formula	theory	unrelaxed work of separation W$_{sep}$ [J m⁻²]
graphite/1L-SnS contact	ML-r²SCAN+rVV10	0.31
Os (0001)/1L-α-In$_{2}$Se$_{3}$ (octahedral In down) contact	ML-r²SCAN+rVV10	2.54
TaC (100)/1L-WSe$_{2}$ contact	ML-r²SCAN+rVV10	0.60
PtTe$_{2}$/1L-MoS$_{2}$ contact	ML-r²SCAN+rVV10	0.28
monolayer BiOCl on NiSi2(110)	ML-r²SCAN+rVV10	0.27
Mg (10-10)/1L-WSi$_{2}$N$_{4}$ contact	ML-r²SCAN+rVV10	0.20
Re (0001)/1L-GaTe contact	ML-r²SCAN+rVV10	1.16
Ta$_{2}$Se/1L-PtS$_{2}$ contact	ML-r²SCAN+rVV10	0.38
Cu$_{3}$Au (111)/1L-BiOBr contact	ML-r²SCAN+rVV10	0.41
W (111)/1L-MoSe$_{2}$ contact	ML-r²SCAN+rVV10	1.73
Ti$_{2}$CCl$_{2}$/1L-MoTe$_{2}$ contact	ML-r²SCAN+rVV10	0.27
monolayer PtTe2 on ZrN(100)	ML-r²SCAN+rVV10	1.38